Machine-learning estimates, not calculations

{"formula": "I41/amd BaCu2O2(001) on Fm-3m NiO(100)", "xc": "ML-predicted r2SCAN+rVV10", "work of separation per unit area [J/m2]": 1.11}
{"formula": "orthorhombic BaSiN₂(010) covered by monoclinic Ca₃WO₆(010)", "xc": "ML-predicted r2SCAN+rVV10", "work of separation per unit area [J/m2]": 0.71}
{"formula": "orthorhombic BiVO₄(010) covered by rhombohedral Ti₅Al₂C₃(0001)", "xc": "ML-predicted r2SCAN+rVV10", "remark": "this method failed a lab check: work of separation", "work of separation per unit area [J/m2]": 3.64}
{"formula": "tetragonal FePd(101) covered by hexagonal Ru(0001)", "xc": "ML-predicted r2SCAN+rVV10", "work of separation per unit area [J/m2]": 4.67}
{"formula": "Pm-3m TmAu(100) on Fd-3m Bi2Ir2O7(100)", "xc": "ML-predicted r2SCAN+rVV10", "work of separation per unit area [J/m2]": 4.34}
{"formula": "P213 RuSi(100) on F-43m BAs(110)", "xc": "ML-predicted r2SCAN+rVV10", "work of separation per unit area [J/m2]": 1.98}
{"formula": "P63/mmc Hf(0001) on F-43m GaAs(110)", "xc": "ML-predicted r2SCAN+rVV10", "remark": "this method failed a lab check: work of separation", "work of separation per unit area [J/m2]": 2.74}
{"formula": "P6/mmm NbAu2(10-11) on P63mc GaN(10-10)", "xc": "ML-predicted r2SCAN+rVV10", "remark": "this method failed a lab check: work of separation", "work of separation per unit area [J/m2]": 2.21}
{"formula": "tetragonal Y₂Ge₂O₇(001) covered by tetragonal NbTe₄(100)", "xc": "ML-predicted r2SCAN+rVV10", "remark": "this method failed a lab check: work of separation", "work of separation per unit area [J/m2]": 0.48}
{"formula": "Im-3m K(111) on I41md TaP(103)", "xc": "ML-predicted r2SCAN+rVV10", "work of separation per unit area [J/m2]": 1.14}
{"formula": "hexagonal LiPd(10-11) covered by orthorhombic ScGe(111)", "xc": "ML-predicted r2SCAN+rVV10", "work of separation per unit area [J/m2]": 2.14}
{"formula": "Pm-3m MgAg(111) on P63/mmc K3Sb(0001)", "xc": "ML-predicted r2SCAN+rVV10", "remark": "this method failed a lab check: work of separation", "work of separation per unit area [J/m2]": 0.84}
{"formula": "P63/mmc PtSb(10-10) on Cm ScAl3N4(010) [wurtzite (11-20)]", "xc": "ML-predicted r2SCAN+rVV10", "remark": "this method failed a lab check: work of separation", "work of separation per unit area [J/m2]": 1.07}
{"formula": "cubic LaZn(111) covered by hexagonal Er(10-10)", "xc": "ML-predicted r2SCAN+rVV10", "work of separation per unit area [J/m2]": 2.16}
{"formula": "cubic YNi₂(110) covered by tetragonal TaAs(001)", "xc": "ML-predicted r2SCAN+rVV10", "work of separation per unit area [J/m2]": 4.6}
{"formula": "cubic ZrRh₃(111) covered by TiSi₂(001) (Fddd)", "xc": "ML-predicted r2SCAN+rVV10", "work of separation per unit area [J/m2]": 4.97}